{"compound": "MnSnHfO6", "space_group": "P42nm", "system": "at 300 K", "method": "ML-r²SCAN+U", "isotopically pure lattice thermal conductivity [W/m·K]": 15.7}
{"compound": "Pb₄V₃Yb₃Ca₆O₂₆", "space_group": "C2/m", "system": "T/K = 300", "method": "ML-DFT (r2SCAN)", "isotopically pure lattice thermal conductivity [W/m·K]": 1.95}
{"compound": "ZnAg₂GeTe₄", "space_group": "I4̄", "system": "temperature: 300", "method": "ML-r²SCAN+rVV10", "average lattice thermal conductivity κL at 300 K without isotope scattering (Boltzmann transport equation, r2SCAN) [W/m·K]": 1.22}
{"compound": "BaMg5Al2N6", "space_group": "P-31m", "system": "at 300 K", "method": "ML-DFT (r2SCAN)", "isotopically pure lattice thermal conductivity [W/m·K]": 7.8}
{"compound": "Al₂Ti₂Rb₂As₂O₁₃", "space_group": "Pna2₁", "system": "T/K = 300", "method": "ML-DFT (r2SCAN)", "isotopically pure lattice thermal conductivity [W/m·K]": 1.10}
{"compound": "CuGaS2", "space_group": "I-42d", "method": "ML-DFT (r2SCAN)", "average lattice thermal conductivity κL at 300 K without isotope scattering (Boltzmann transport equation, r2SCAN) [W/m·K]": 11.4}
{"compound": "LiCs₂Sb₃F₁₂", "space_group": "R3̄m", "system": "T/K = 300", "method": "ML-DFT (r2SCAN)", "isotopically pure lattice thermal conductivity [W/m·K]": 0.52}
{"compound": "CdZrO3", "space_group": "R-3", "system": "at 300 K", "method": "ML-DFT (r2SCAN)", "isotopically pure lattice thermal conductivity [W/m·K]": 6.5}
{"compound": "Ba3ZnO4", "space_group": "Pmn21", "method": "ML-DFT (r2SCAN)", "average lattice thermal conductivity κL at 300 K without isotope scattering (Boltzmann transport equation, r2SCAN) [W/m·K]": 1.70}
{"compound": "Ga2SbP", "space_group": "I-42d", "system": "temperature: 300", "method": "ML-DFT (r2SCAN)", "average lattice thermal conductivity κL at 300 K without isotope scattering (Boltzmann transport equation, r2SCAN) [W/m·K]": 29.1}
{"compound": "MgCaSrBaO₄", "space_group": "P2₁/m", "method": "ML-DFT (r2SCAN)", "average lattice thermal conductivity κL at 300 K without isotope scattering (Boltzmann transport equation, r2SCAN) [W/m·K]": 3.05}
{"compound": "LiCu2SbSe4", "space_group": "I-42m", "system": "at 300 K", "method": "ML-DFT (r2SCAN)", "isotopically pure lattice thermal conductivity [W/m·K]": 3.9}